ML-r2SCAN gives the Ag–Zn antisite pair in stannite-type Ag<sub>2</sub>ZnGeSe<sub>4</sub> (charge: 0) an energy to exchange two nearby atoms of 0.14 eV.
ML-r2SCAN predicts that Fe and Al on each other's sites in AlFe2Ir2Rh6 (space group P63mc) (charge: 0) has an energy to exchange two nearby atoms of -0.13 eV.
ML-r2SCAN gives Mn/Y site exchange in Y2MnSe4 (space group Fd-3m, no. 227) (charge: 0) an energy to exchange two nearby atoms of 1.37 eV.
ML-r2SCAN gives Co and Ga on each other's sites in Co3GaN (space group Pm-3m) (charge: 0) an energy to exchange two nearby atoms of 2.62 eV.
ML-r2SCAN gives Tc/Ti site exchange in Zn2TcTi3 (space group P-3m1, no. 164) (charge: 0) an energy to exchange two nearby atoms of 0.63 eV.
ML-r2SCAN gives the Cu–Cs antisite pair in CsCuZn<sub>12</sub>Al<sub>2</sub> (space group P-62m, hexagonal) (charge: 0) an energy to exchange two nearby atoms of 2.39 eV.
ML-r2SCAN predicts that the Ti–C antisite pair in Ti<sub>5</sub>MoC<sub>2</sub>N<sub>4</sub> (space group P-3m1, trigonal) (charge: 0) has an energy to exchange two nearby atoms of 8.41 eV.
ML-r2SCAN predicts that the F–K antisite pair in K<sub>6</sub>CdF<sub>8</sub> (space group Fm-3m, cubic) (charge: 0) has an energy to exchange two nearby atoms of 2.98 eV.